## non-crystalline silicon phosphorus boron oxide (P/(Si+P+B) = 0.36, B/(Si+P+B) = 0.17)
ML-r2SCAN+rVV10 results
remark: a learned potential made the glass
ρ: 2.3 g/cm^3

## a-W-Fe-Al (18 at.% Fe and 18 at.% Al, balance W)
ML-DFT (r2SCAN) results
remark: a learned potential made the glass
ρ: 14.7 g/cm^3

## non-crystalline Se-In (15 at.% In, balance Se)
ML-r2SCAN+rVV10 results
remark: a learned potential made the glass
ρ: 4.7 g/cm^3

## a-Mo-Ti-Al (24 at.% Ti and 24 at.% Al, balance Mo)
ML-DFT (r2SCAN) results
remark: a learned potential made the glass
ρ: 7.0 g/cm^3